Surrogate-model predictions

θ-Al2O3, nearest-neighbour pair of a single I atom replacing O and Sc on the Al sublattice | ML-HSE06 | binding energy (positive if they attract) (between neutral defects) 0.59 eV
rock-salt MgO, complex of Zr substituting for Mg and N substituting for O at nearest-neighbour separation | estimated HSE06 | energy gain upon N_O(0) + Zr_Mg(+2) → N_O–Zr_Mg(+2) 0.18 eV
bixbyite In2O3 (space group Ia-3), C in place of one In atom paired with La substituting for In | ML-HSE06 | binding energy (positive if they attract) (Fermi level at mid-gap) 0.72 eV
cubic Sc2O3, Si on Sc's site next to interstitial K | estimated HSE06 | neutral complex dissociation energy 1.79 eV
silicon, Cr_i interstitial beside interstitial Cr | ML-predicted HSE06 | binding energy (positive if they attract) (between neutral defects) 0.98 eV
β-Ga2O3, Cl at a site normally held by O immediately neighbouring the Li_Ga substitutional defect | ML-estimated HSE06 | Fermi-level-dependent binding energy at mid-gap 1.67 eV
α-quartz SiO2, complex of one Li atom in an interstitial position and a vacancy left by a missing O atom at nearest-neighbour separation | estimated HSE06 | complex binding energy, v_O(+2) + Li_i(+1) → v_O–Li_i(+3) -1.63 eV
2H-MoS2, Sb_Mo-Ta_Mo complex | ML-HSE06 | binding energy (positive if they attract) (Fermi level at the valence band's top) -0.15 eV
wurtzite GaN, Be_i interstitial next to interstitial Be | estimated HSE06 | charge-conserving binding energy for Be_i(+2) + Be_i(+2) + 2 e⁻ → Be_i–Be_i(+2) -0.2 eV
zinc-blende GaAs, As on Ga's site next to a vacancy of Ga | ML-HSE06 | neutral binding energy 1.97 eV
cubic ZnS, Sb_Zn substitutional defect in the first coordination shell of an extra Cr atom between lattice sites | surrogate HSE06 | charge-conserving binding energy for Sb_Zn(-1) + Cr_i(0) → Sb_Zn–Cr_i(-1) 0.7 eV
2H-AlN, nearest-neighbor pair of a Co_i interstitial and tin substituting for aluminum | ML-HSE06 | binding energy of the -2 complex 0.83 eV
β-Si3N4, As atom occupying a N site next to Si in place of one N atom | estimated HSE06 | association energy for As_N(-1) + Si_N(-1) → As_N–Si_N(-2) 0.52 eV
wurtzite ZnO, extra Li atom between lattice sites with the Re-on-Zn substitution as its nearest neighbour | ML-estimated HSE06 | binding energy (attraction positive) for Re_Zn(+1) + Li_i(+1) → Re_Zn–Li_i(+2) -0.51 eV
4H-SiC (space group P63mc), zinc replacing a silicon atom beside a Ga_C substitution | ML-estimated HSE06 | binding energy (positive if they attract) (Ga_C(+2) + Zn_Si(0) → Ga_C–Zn_Si(+2)) 2.3 eV
HfZrO4 (space group Pc), Be on Hf's site next to interstitial O, an ordered alloy | ML-HSE06 | neutral binding energy 2.02 eV